Surrogate-model predictions

| compound | symmetry | system | theory | remark | result |
|---|---|---|---|---|---|
| m-HfO2 | - | nearest-neighbor pair of interstitial O and an extra, interstitial Mn atom | ML-estimated HSE06 | shallow levels aren't counted | ε(-2/-3) − E_V 4.81 eV |
| α-Al2O3 | - | N_i interstitial beside B on the Al site | estimated HSE06 | - | energy released by the reaction B_Al(0) + N_i(+1) → B_Al–N_i(+1) 1.53 eV |
| AlAs | F-43m | Mo interstitial with charge +2, zinc-blende | estimated r2SCAN | - | hopping barrier for long-range diffusion 1.32 eV |
| 4H-SiC | - | Sn on C's site next to interstitial N | estimated HSE06 | - | binding energy for Sn_C(0) + N_i(+1) → Sn_C–N_i(+1) 0.58 eV |
| crystalline InGaZnO4, with Ga and Zn ordered in rows | - | Ba_Zn-V_Zn complex | ML-predicted HSE06 | - | reaction energy gain for Ba_Zn(0) + v_Zn(0) → Ba_Zn–v_Zn(0) 1.18 eV |
| rock-salt MgO | - | Cu at an interstitial site as a nearest neighbour of a single N interstitial | estimated HSE06 | - | binding energy (positive if they attract) (Cu_i(+2) + N_i(+1) → Cu_i–N_i(+3)) -0.34 eV |
| hexagonal BN | - | nearest-neighbor pair of a Hf atom occupying a B site and Cl on the N site | ML-HSE06 | shallow levels aren't counted | position of the +1/-1 level above the VBM 4.47 eV |
| α-quartz SiO2 | - | Hf_Si-S_O complex | surrogate HSE06 | shallow levels aren't counted | transition level above valence band (+3/+2) 0.47 eV |
| hafnon, HfSiO4 | - | B_Hf-P_Hf complex | surrogate HSE06 | shallow levels aren't counted | ε(-4/-6) above the valence band maximum 7.06 eV |
| zinc-blende SiGe | F-43m | complex of an Ag_Ge substitution and interstitial nitrogen, an ordered alloy | ML-HSE06 | - | association energy for Ag_Ge(-1) + N_i(0) → Ag_Ge–N_i(-1) 0.99 eV |
| cubic BAs | F-43m | one Sn atom in place of a host B atom adjacent to substitutional As on the B site | ML-estimated HSE06 | shallow levels aren't counted | location of ε(+2/+1) above the valence band edge 0.78 eV |
| diamond cubic Si | Fd-3m | interstitial Co next to interstitial vanadium (V, which isn't a vacancy) | surrogate HSE06 | - | binding energy (positive if they attract) (Co_i(0) + vanadium_i(0) → Co_i–vanadium_i(0)) 0.93 eV |
| wurtzite AlN | - | single Mn atom replacing Al with substitutional Y on the Al site as its nearest neighbour | estimated HSE06 | shallow levels aren't counted | transition level above valence band (0/-1) 2.44 eV |
| bixbyite In2O3 | Ia-3 | Ge substituting for In as a nearest neighbour of substitutional Ca on the In site | estimated HSE06 | - | neutral binding energy 2.54 eV |
| monoclinic ZrO2 | - | interstitial F adjacent to a single P atom replacing Zr | ML-HSE06 | shallow levels aren't counted | energy of the +2/+1 transition above the valence band top 0.39 eV |
| CuAu-I ordered InGaAs2 | P-4m2 | Ag at a Ga site next to a Si atom occupying a Ga site, an ordered alloy | ML-predicted HSE06 | shallow levels aren't counted | transition level above valence band (0/-1) 0.19 eV |